Estimates for ideal, clean interfaces

- fcc Cu (110)/CsCl-type TmTl (110) stack: ML-estimated r2SCAN+rVV10 work of separation W<sub>sep</sub> 2.85 J m-2
- Sr (111) coating on LaAlO<sub>3</sub> (10−10): ML-estimated r2SCAN+rVV10 (remark: this method failed a lab check: a work of adhesion's change between two substrates) work of separation W<sub>sep</sub> 0.94 J m-2
- C15 HfMo<sub>2</sub> (100)/B2 VTc (111) stack: ML-estimated r2SCAN+rVV10 work of separation W<sub>sep</sub> 5.52 J m-2
- CaAgP (10-10) [P-62m]/Rb2PtCl6 (111) [Fm-3m]: ML-estimated r2SCAN+rVV10 work of separation W<sub>sep</sub> 0.96 J m-2
- B2 TbMg (110)/monoclinic ZnSiO<sub>3</sub> (100) stack: ML-estimated r2SCAN+rVV10 (remark: this method failed a lab check: work of separation) work of separation W<sub>sep</sub> 2.38 J m-2
- cubic ErSb (100)/cubic NaF (100) stack: ML-estimated r2SCAN+rVV10 (remark: this method failed a lab check: work of separation) work of separation W<sub>sep</sub> 0.38 J m-2
- P63/mmc Co(0001) on C2221 BaNb2O6(001): ML-estimated r2SCAN+rVV10 (remark: this method failed a lab check: work of separation) work of separation W<sub>sep</sub> 1.55 J m-2
- Rh (001) coating on Ti-ended Ti<sub>3</sub>SiC<sub>2</sub> (0001): ML-estimated r2SCAN+rVV10 (remark: this method has passed no lab check, and failed one on pairs that react) work of separation W<sub>sep</sub> 6.35 J m-2
- hexagonal Ru<sub>2</sub>B<sub>3</sub> (10-12)/tetragonal WSi<sub>2</sub> (001) stack: ML-estimated r2SCAN+rVV10 work of separation W<sub>sep</sub> 3.84 J m-2
- tetragonal Ta<sub>2</sub>Ni (211)/rhombohedral As (0001) stack: ML-estimated r2SCAN+rVV10 work of separation W<sub>sep</sub> 3.09 J m-2
- Ir(111) on LaPO4(010) (monazite structure): ML-estimated r2SCAN+rVV10 (remark: this method failed a lab check: a work of adhesion's change between two substrates) work of separation W<sub>sep</sub> 0.72 J m-2
- Fm-3m LaH2(110) on Pnma La2TiO5(100): ML-estimated r2SCAN+rVV10 (remark: this method failed a lab check: work of separation) work of separation W<sub>sep</sub> 1.72 J m-2
- orthorhombic LaRh (001)/B<sub>27</sub>-TiB (001) stack: ML-estimated r2SCAN+rVV10 work of separation W<sub>sep</sub> 3.09 J m-2
- trigonal MgI<sub>2</sub> (0001)/cubic BaZrO<sub>3</sub> (110) stack: ML-estimated r2SCAN+rVV10 work of separation W<sub>sep</sub> 0.27 J m-2
- tetragonal NbAs (101)/cubic GaN (110) stack: ML-estimated r2SCAN+rVV10 (remark: this method failed a lab check: work of separation) work of separation W<sub>sep</sub> 1.76 J m-2
- cubic ScS (100)/tetragonal CuMnAs (100) stack: ML-estimated r2SCAN+rVV10 work of separation W<sub>sep</sub> 1.34 J m-2
- Pm-3m TiTc(100) on Pmmn Cu3Ge(001): ML-estimated r2SCAN+rVV10 work of separation W<sub>sep</sub> 3.48 J m-2
- hexagonal InN (10-10)/orthorhombic Li<sub>2</sub>PdO<sub>2</sub> (011) stack: ML-estimated r2SCAN+rVV10 work of separation W<sub>sep</sub> 0.98 J m-2
- cuprite Cu<sub>2</sub>O (110)/cubic CoAl<sub>2</sub>O<sub>4</sub> (110) stack: ML-estimated r2SCAN+rVV10 work of separation W<sub>sep</sub> 1.66 J m-2
- bcc Mo (110)/orthorhombic Ti<sub>3</sub>B<sub>4</sub> (001) stack: ML-estimated r2SCAN+rVV10 work of separation W<sub>sep</sub> 3.87 J m-2
- orthorhombic ZrGe<sub>2</sub> (010)/cubic Nb<sub>3</sub>Sn (100) stack: ML-estimated r2SCAN+rVV10 work of separation W<sub>sep</sub> 3.83 J m-2
- Fd-3m HfW2(111) on P63/mmc Hf(0001): ML-estimated r2SCAN+rVV10 work of separation W<sub>sep</sub> 6.23 J m-2
- cubic ScSb (100)/orthorhombic La<sub>2</sub>TiO<sub>5</sub> (100) stack: ML-estimated r2SCAN+rVV10 (remark: this method failed a lab check: work of separation) work of separation W<sub>sep</sub> 1.31 J m-2
- Pd (001) coating on LaGaO<sub>3</sub> (100): ML-estimated r2SCAN+rVV10 (remark: this method failed a lab check: a work of adhesion's change between two substrates) work of separation W<sub>sep</sub> 1.56 J m-2
- P63/mmc Os(0001) on P21/m MoTe2(001): ML-estimated r2SCAN+rVV10 work of separation W<sub>sep</sub> 1.59 J m-2
- hexagonal Ru (10-11)/L10 NbIr (101) stack: ML-estimated r2SCAN+rVV10 work of separation W<sub>sep</sub> 5.67 J m-2
- P63/mmc NiSb(10-10) on Fm-3m Rb2Te(111): ML-estimated r2SCAN+rVV10 (remark: this method failed a lab check: work of separation) work of separation W<sub>sep</sub> 0.39 J m-2
- cubic Ir (111)/rhombohedral LiRhO<sub>2</sub> (0001) stack: ML-estimated r2SCAN+rVV10 (remark: this method failed a lab check: work of separation) work of separation W<sub>sep</sub> 1 J m-2
- trigonal Ti<sub>6</sub>O (0001)/hexagonal LaSeF (0001) stack: ML-estimated r2SCAN+rVV10 (remark: this method failed a lab check: work of separation) work of separation W<sub>sep</sub> 1.47 J m-2
- rhombohedral CuRhO<sub>2</sub> (10-11)/cubic InP (100) stack: ML-estimated r2SCAN+rVV10 work of separation W<sub>sep</sub> 2.18 J m-2
- rhombohedral PdCoO<sub>2</sub> (01-15)/PbFCl-type NdSF (001) stack: ML-estimated r2SCAN+rVV10 (remark: this method failed a lab check: work of separation) work of separation W<sub>sep</sub> 1.5 J m-2
- I4/mmm Ba4Sb2O(001) on P21/m ZrSe3(001): ML-estimated r2SCAN+rVV10 work of separation W<sub>sep</sub> 0.67 J m-2